{"formula": "La3In5Te2S", "sg": "P-4m2", "case": "(113) surface", "xc": "ML-RPBE", "adsorption energy of H by RPBE [eV]": -0.1}
{"formula": "MgF2", "sg": "Fm-3m, no. 225", "xc": "ML-r²SCAN", "mean linear thermal expansion at 300 K [ppm/K]": 17}
{"formula": "Nb2Ni(101) slab", "sg": "P212121, no. 19", "xc": "ML-RPBE", "adsorption energy of C by RPBE [eV]": 0.7}
{"formula": "Cd3ZnSe4", "sg": "P-43m", "xc": "ML-r²SCAN+rVV10", "mean linear thermal expansion at 300 K [ppm/K]": 5}
{"formula": "VAl2", "sg": "Immm, no. 71", "xc": "ML-GGA-PBEsol", "phonon-limited resistivity at 300 K [μΩ cm]": 25}
{"formula": "Yb2Si5O13(001) slab", "sg": "P-1, no. 2", "xc": "ML-r²SCAN+D4", "ionization energy [eV]": 7.2}
{"formula": "Hf3Al3N5", "sg": "P63/mmc, no. 194", "case": "Al_Hf + Hf_Al antisite pair, charge: 0", "xc": "ML-r²SCAN", "energy to exchange two nearby atoms [eV]": 2.5}
{"formula": "Y3MgZn2", "sg": "P4/mmm, no. 123", "xc": "ML-r²SCAN", "shear modulus [GPa]": 33}